Rough figures, taken from calculations and perturbed at random.

With approximate r2SCAN meta-GGA, the energy barrier for migration within the (0 0 1) plane for Hf migration by the interstitial mechanism in InGaAs2 (P-4m2, ordered zinc-blende, charge +2) is 0.88 eV.
Estimated migration energy barrier E_mig (for transport at least along [1 1 0]) for diffusion of the Cl_O-V_O complex in rhombohedral LaAlO3 (q=+1) (remark: The final single points moved r2SCAN's barrier by +0.20 eV, so it depends on the k-points, or on which electronic state a run finds) (approximate r2SCAN meta-GGA): about 3.12 eV.
If approximate HSE06 hybrid DFT is used for Ge migration by the interstitial mechanism in InGaZnO4 (P2/m, ordered crystalline, charge +2), the resulting migration barrier along [0 1 0] is 2.05 eV.
What does approximate r2SCAN meta-GGA give for the energy barrier for migration within the (0 0 1) plane of ruthenium hopping between interstitial positions in 4H-SiC (q=+2)? about 3.19 eV.
Question: For Li migration by the interstitial mechanism in Al2O3 (C2/m, θ-phase, charge +1), what is the migration barrier along [0 1 0] in approximate r2SCAN meta-GGA? Answer: about 0.7 eV.
Question: For diffusion of the Mo_Rh-V_Rh complex in fcc Rh, what is the energy barrier for three-dimensional migration in approximate r2SCAN meta-GGA? Answer: about 2.4 eV.
Checked the approximate r2SCAN meta-GGA migration barrier along [0 0 1] for Hf migration by the vacancy mechanism in TiO2 (P42/mnm, rutile, on Ti's site, paired with a vacancy of Ti, charge -4) and got about 2.28 eV.
Here the energy barrier for three-dimensional migration for B migration by the vacancy mechanism in Ge (Fd-3m, diamond-cubic, on Ge's site, paired with a vacancy of Ge, charge -2, unpaired electrons: 1) (remark: The search reached its limit of time before it had tried every likely hop, so a lower path is likelier than usual; At the lowest form or the saddle a carrier is only weakly bound, and spreads over much of the supercell) is given by approximate r2SCAN meta-GGA as 2.25 eV.
The approximate r2SCAN meta-GGA value of the energy barrier for three-dimensional migration for germanium hopping between interstitial positions in wurtzite BeO (q=+4) (remark: In r2SCAN another form that isn't compact lies up to 0.2 eV below the one that the barrier counts from) is about 2.59 eV.
The approximate r2SCAN meta-GGA data give the energy barrier for three-dimensional migration for diffusion of the Au_Ni-V_Ni complex in fluorite-type NiSi2 (remark: In r2SCAN the search met a form with two or more host atoms on other elements' sites, 3.1 eV under the path's top) as about 3.56 eV.
We consider bromine hopping between interstitial positions in bulk 2H-MoS2 (q=-1) (remark: r2SCAN's barrier changed by -0.31 eV from the smaller supercell to the larger, so it may not be converged in the cell's size), for which the approximate r2SCAN meta-GGA energy barrier for migration within the (0 0 1) plane is 0.88 eV.
The approximate r2SCAN meta-GGA number for the energy barrier for three-dimensional migration of gallium hopping between interstitial positions in bixbyite Y2O3 (q=+3) is 1.19 eV.
Our approximate HSE06 hybrid DFT estimate of the energy barrier for migration within the (0 0 1) plane for potassium hopping between interstitial positions in corundum Al2O3 (q=+1) is about 2.6 eV.
For diffusion of the Ru_Mo-V_Mo complex in bcc Mo, approximate r2SCAN meta-GGA gives the energy barrier for three-dimensional migration as 1.7 eV.
